Surrogate-model predictions

The In interstitial in charge state +1 in ZnTe in F-43m (zinc-blende) was studied in ML-estimated r2SCAN, where its energy barrier for diffusion (excluding formation) equals 0.97 eV.

Within estimated r2SCAN, Sb(N) diffusing via V(N) in TiN in Fm-3m (rock-salt) is found to have a rate-limiting migration barrier of 3.88 eV.

Within ML-estimated HSE06, the H interstitial [+1] in MoS2 (bulk 2H) is found to have a long-range migration barrier of 0.58 eV.

Within ML-HSE06, O-site Br with an adjacent O vacancy [-1] in BeO in P63mc (wurtzite) is found to have an energy barrier for diffusion (excluding formation) of 5.49 eV.

Interstitial Ni diffusion in Si in Fd-3m (diamond-cubic, charge +1) was studied in ML-predicted r2SCAN, where its long-range migration barrier equals 0.23 eV.

Within ML-estimated r2SCAN, Ni interstitial with charge +1 in YF3 (orthorhombic) is found to have a migration enthalpy of 1.24 eV.

Within ML-r2SCAN, the Ta_Sc-V_Sc pair in the -1 charge state in Sc2O3 in Ia-3 (bixbyite) is found to have a long-range migration barrier of 3.46 eV.

Within ML-estimated r2SCAN, Zn on Si moving with a neighbouring V_Si in C54 TiSi2 is found to have a rate-limiting migration barrier of 1.03 eV.